A fitted model's guesses for materials that may not exist (not first-principles results):

Within ML-DFT (r2SCAN), a neutral Ag vacancy in K4AgAu [I422] (Ag-rich) is found to have a formation energy of 0.2 eV.
Within ML-r2SCAN with HSE06 band edges, O_{i} in α-hafnium tungstate (remark: further charges may be stable) is found to have a donor level (+/0) above Ev of 2.0 eV.